## orthorhombic SrTc4As2(010) slab [Cmmm]
ML-r²SCAN+rVV10 results
surface energy per unit area: 0.94 J m-2

## CdTe/AlP0.0625As0.9375 heterojunction, strained to InP (001)
ML-HSE06 + spin-orbit coupling results
remark: this method failed a lab check
ΔEc (AlAs0.9375P0.0625 relative to CdTe): 0.04 eV

## orthorhombic Ti3Te2(010) slab [Immm]
ML-r2SCAN results
work function φ: 4.04 eV

## CaIr electrode on a-ZrO2
ML-r2SCAN results
remark: a learned potential made the glass
rigid work of separation: 2.94 J m-2

## In0.5Al0.1875Ga0.3125As0.375P0.625/In0.1875Al0.8125As0.5625Sb0.4375 heterojunction, strained to In0.0625Ga0.9375As (110)
ML-HSE06 + spin-orbit coupling results
remark: this method failed a lab check
ΔEv (In0.5Al0.1875Ga0.3125As0.375P0.625 relative to In0.1875Al0.8125As0.5625Sb0.4375): -0.63 eV

## rhombohedral LaGa2AlS6 [R3m]
ML-r2SCAN results
total (electronic + ionic) dielectric constant: 13.6

## Hf2Pd on a BeTe(110) substrate
ML-r²SCAN with HSE06 band edges results
remark: this method failed a lab check
ΦBn: 1.43 eV

## tetragonal Sr5Ge2As(110) slab [I4/mcm]
ML-r2SCAN results
work function φ: 2.18 eV

## AgMg(110) on SiO2(001) (α-cristobalite structure)
ML-r²SCAN+rVV10 with HSE06 band edges results
ΦBn: 2.71 eV

## orthorhombic Rb2NaNbS4 [Fddd], neutral sulfur vacancy, in the sulfur-rich limit
ML-r²SCAN+rVV10 results
E_f: 4.01 eV

## Mg0.375Cd0.625Te/Hg0.75Zn0.25Te heterojunction, strained to CdS (001)
ML-HSE06 + spin-orbit coupling results
remark: this method failed a lab check
ΔEc (Zn0.25Hg0.75Te relative to Cd0.625Mg0.375Te): -0.79 eV

## BeCdHgTe3 [P21/c]
ML-r2SCAN results
estimated energy band gap: 1.32 eV